Surrogate-model predictions

A defect pair of substitutional boron and substitutional palladium in silicon was studied in ML-hybrid DFT (HSE06) (remark: shallow levels aren't counted), where its (-/0) CTL above the VBM equals 0.7 eV. Within ML-estimated hybrid DFT (HSE06), a defect pair of cobalt in an interstitial position and a hafnium interstitial in monoclinic hafnia (remark: shallow levels aren't counted) is found to have a (3+/4+) CTL above the VBM of 3.3 eV. Within ML-estimated hybrid DFT (HSE06), W on Al's site next to Y on Al's site in α-Al2O3 (R-3c) (remark: shallow levels aren't counted) is found to have a (+/2+) CTL above the VBM of 3.41 eV. A defect pair of beryllium incorporated on the silicon sublattice and hydrogen in an interstitial position in beta-silicon carbide was studied in ML-predicted hybrid DFT (HSE06) (remark: shallow levels aren't counted), where its (-/0) CTL above the VBM equals 0.45 eV. A defect pair of phosphorus incorporated on the nitrogen sublattice and silicon incorporated on the nitrogen sublattice in gallium(III) nitride was studied in ML-estimated hybrid DFT (HSE06) (remark: shallow levels aren't counted), where its (+/2+) CTL above the VBM equals 0.64 eV. Within estimated hybrid DFT (HSE06), a defect pair of tellurium incorporated on the sulfur sublattice and manganese in an interstitial position in molybdenite (molybdenum disulphide) (P6_3/mmc) (remark: shallow levels aren't counted) is found to have a (0/+) CTL above the VBM of 1.3 eV.